Surrogate-model predictions

Task: estimate the ML-r²SCAN+rVV10 result for Fm-3m CoSi2(110) on I4/mmm Gd2BiO2(001).
Answer: work of separation 2.6 J/m²

Q: What does ML-r²SCAN+rVV10 give for fcc Pb (100)/α-Ti2Se (100)?
A: The work of separation is 1.9 J/m².

Q: What does ML-r²SCAN+rVV10 give for fcc Ni (110)/tetragonal Ga2AsP (100) [zincblende (110)] (remark: this method failed a lab check: work of separation)?
A: The work of separation is 2.9 J/m².

Task: estimate the ML-r²SCAN+rVV10 result for orthorhombic Nb2C (100)/cubic YH2 (111).
Answer: work of separation 2.3 J/m²

Task: estimate the ML-r²SCAN+rVV10 result for tetragonal CuGaSe2 (110)/tetragonal ZnGeP2 (110).
Answer: work of separation 1.6 J/m²

Task: estimate the ML-r²SCAN+rVV10 result for body-centered tetragonal In (001)/tetragonal Ti5Si4 (101).
Answer: work of separation 2.2 J/m²

Q: What does ML-r²SCAN+rVV10 give for P63/mmc Zr(0001) on P4/nmm Ta2Se(001)?
A: The work of separation is 2 J/m².

Q: What does ML-r²SCAN+rVV10 give for hexagonal PdTe (0001)/hexagonal Ta3AlC2 (0001)?
A: The work of separation is 3.4 J/m².

Q: What does ML-r²SCAN+rVV10 give for cubic ZrB12 (110)/D0a TaNi3 (010)?
A: The work of separation is 5 J/m².

Task: estimate the ML-r²SCAN+rVV10 result for P63/mmc TaS2(0001) on Fm-3m PbTe(111) (remark: this method failed a lab check: work of separation).
Answer: work of separation 0.5 J/m²

Q: What does ML-r²SCAN+rVV10 give for fcc Au (110)/cubic ZrOS (110) (remark: this method failed a lab check: work of separation)?
A: The work of separation is 1.1 J/m².

Q: What does ML-r²SCAN+rVV10 give for 1T-PtTe2 (0001)/TaN (10-10) [P-6m2]?
A: The work of separation is 0.6 J/m².

Task: estimate the ML-r²SCAN+rVV10 result for Ni(001) on Co-ended CoSi(111) (FeSi structure) (remark: this method has passed no lab check, and failed one on pairs that react).
Answer: work of separation 4 J/m²

Q: What does ML-r²SCAN+rVV10 give for the Os (0001)–LaInO3 (001) (orthorhombic perovskite type) interface (remark: this method failed a lab check: a work of adhesion's change between two substrates)?
A: The work of separation is 2.1 J/m².

Task: estimate the ML-r²SCAN+rVV10 result for defect chalcopyrite ZnAl2Se4 (001)/cubic AgCl (100).
Answer: work of separation 1 J/m²

Q: What does ML-r²SCAN+rVV10 give for F-43m NiMnSb(100) on Pm-3n Mo3Si(110)?
A: The work of separation is 4.2 J/m².